Approximate values from a learned model for possibly hypothetical materials.

ML-r2SCAN+rVV10 with HSE06 band edges predicts that O on Se's site in CdZnSe2 [I-42d] (remark: further charges may be stable) has a (0/-) charge transition level above the VBM of 2.31 eV.
ML-r²SCAN gives the (110) surface of cubic LiPtGa₂ [Fm3̄m, no. 225] a work function of 3.98 eV.
ML-r2SCAN with HSE06's shift gives a-Mg₁₇Te₃₃S₅₀ (at.%) (remark: a learned potential made the glass; this method failed a lab check) a predicted Tauc optical gap of 1.06 eV.
an ML model of a dielectric-dependent hybrid + spin-orbit coupling gives β-(AlₓGa₁₋ₓ)₂O₃ (x = 0.75)/β-In₂O₃, coherently strained to (2̄01)-oriented β-Al₁.₅Ga₀.₅O₃ (remark: this method failed a lab check) a conduction band offset ΔE_c (positive if lower in β-Al₁.₅Ga₀.₅O₃) of -2.55 eV.